Machine-learning estimates, not calculations

estimated HSE06 run on hafnon, HfSiO4, complex of La at a Hf site and a W_Hf substitution finished: energy lowering upon pairing, La_Hf(-1) + W_Hf(+1) → La_Hf–W_Hf(0) = 0.42 eV
ML-predicted HSE06 run on monoclinic HfO2 (space group P21/c), B on Hf's site next to interstitial Cr finished: binding energy (attraction positive) for B_Hf(-2) + Cr_i(-1) → B_Hf–Cr_i(-3) = 1.59 eV
ML-predicted HSE06 run on β-Ga2O3, Ca_Ga-Si_Ga pair finished: binding energy, neutral complex from neutral partners = 3.98 eV
ML-predicted HSE06 run on cubic Y2O3, P replacing an Y atom paired with Sn in place of one Y atom finished: binding energy (positive if they attract) (between neutral defects) = 1.11 eV
ML-predicted HSE06 run on Hf0.5Zr0.5O2 in hafnia's polar orthorhombic form, with Hf and Zr in alternate (001) planes, F_O substitutional defect directly beside one As atom in place of a host Hf atom finished: binding energy (attraction positive) for As_Hf(-3) + F_O(+1) → As_Hf–F_O(-2) = 0.94 eV
surrogate HSE06 run on bixbyite In2O3, nearest-neighbor pair of tungsten at an indium site and a La_In substitution finished: neutral-state association energy = 0.19 eV
ML-HSE06 run on theta-Al2O3 (space group C2/m), nearest-neighbour pair of the As-on-Al substitution and Na substituting for Al finished: binding energy (positive if they attract) (As_Al(+2) + Na_Al(0) → As_Al–Na_Al(+2)) = 0.56 eV
ML-predicted HSE06 run on zinc-blende InP (space group F-43m), Ca on the In sublattice in the first coordination shell of substitutional In on the P site finished: binding energy with the Fermi level at the conduction band's bottom = -0.48 eV
surrogate HSE06 run on InGaZnO4 (space group P2/m), Se-on-O substitution directly beside Al at a site normally held by Zn, an ordered alloy finished: reaction energy gain for Al_Zn(+1) + Se_O(+1) → Al_Zn–Se_O(+2) = -0.52 eV
estimated HSE06 run on wurtzite GaN, interstitial Na next to interstitial O finished: binding energy of the -1 complex = 1.39 eV
surrogate HSE06 run on cubic BN, complex of a Ba_B substitution and Ti in place of one B atom finished: E_B (neutral) = 3.18 eV
ML-HSE06 run on zinc-blende GaAs, Sr-on-Ga substitution and Sb substituting for Ga on neighbouring sites finished: binding energy associated with Sb_Ga(+2) + Sr_Ga(-1) → Sb_Ga–Sr_Ga(+1) = 0.55 eV
estimated HSE06 run on wurtzite AlN, S substituting for N next to W at an Al site finished: binding energy (positive if they attract) (S_N(+1) + W_Al(-1) → S_N–W_Al(0)) = 1.49 eV
surrogate HSE06 run on wurtzite ZnO (space group P63mc), first-neighbour pair formed by substitutional Li on the Zn site and one Fe atom in an interstitial position finished: association energy for Li_Zn(-1) + Fe_i(+1) → Li_Zn–Fe_i(0) = 1.05 eV
ML-estimated HSE06 run on 2H-MoS2, Ca-on-Mo substitution paired with the V_S defect at nearest-neighbour distance finished: Fermi-level-dependent binding energy at the conduction band's bottom = -0.01 eV
surrogate DFT-HSE06 run on germanium-I, substitutional In dopant next to vanadium in an interstitial position finished: binding energy (positive if they attract) (between neutral defects) = 1.2 eV